Rough figures, taken from calculations and perturbed at random

With approximate HSE06, we obtain for Li in place of one Zn atom next to W on the In site in crystalline InGaZnO4, with Ga and Zn ordered in rows (remark: W_In(+3) may not be converged) a binding energy (positive if they attract) (Li_Zn(-1) + W_In(+3) → Li_Zn–W_In(+2)) of 0.73 eV. With approximate HSE06, we obtain for Ca on Hf's site next to Sn on Hf's site in m-HfO2 (remark: some electrons of Ca_Hf–Sn_Hf(-4) may be the host's own) a fixed-charge binding energy (q = -4) of -1.05 eV. With approximate HSE06, we obtain for substitutional In on the Ga site and one Li atom in place of a host Ga atom side by side in wurtzite GaN [P63mc] a binding energy of the complex formed via In_Ga(0) + Li_Ga(-2) → In_Ga–Li_Ga(-2) of 0.04 eV. With approximate HSE06, we obtain for a nearest-neighbor pair of a N vacancy and Zr at an Al site in wurtzite AlN an energy gain upon Zr_Al(+1) + v_N(+1) → Zr_Al–v_N(+2) of 0.02 eV. Calculations on Cl substituting for Te next to P replacing a Te atom in zinc-blende CdTe with approximate HSE06 (remark: the host may rearrange around Cl_Te–P_Te(+2); the host may rearrange around P_Te(+1)) yield an energy released by the reaction Cl_Te(+1) + P_Te(+1) → Cl_Te–P_Te(+2) of 0.23 eV. With approximate HSE06, we obtain for magnesium at a scandium site next to silicon in place of one scandium atom in bixbyite Sc2O3 a binding energy of the pair in charge state -2 of -0.05 eV. Calculations on Ga on Zn's site next to N on O's site in wurtzite ZnO [P63mc] with approximate HSE06 yield a reaction energy gain for Ga_Zn(+1) + N_O(-1) → Ga_Zn–N_O(0) of 1.17 eV.